Surrogate-model predictions

crystal & symmetry & system & theory & activation energy for migration [eV] \\
\hline
SiC & P63mc & Bi substituting Si and migrating via a Si vacancy carrying total charge 0, 4H & ML-estimated HSE06 & 5.71 \\